Surrogate-model predictions

When Pt(001) on W2C(111) (ζ-Fe2N structure) is calculated with ML-estimated r²SCAN+rVV10 (remark: this method has passed no lab check, and failed one on pairs that react), the work of separation is 4.5 J/m².
We ran ML-estimated r²SCAN+rVV10 on the Hf₃Te₂(001)/hexagonal NbN(101̄0) interface and found that its work of separation is 0.5 J/m².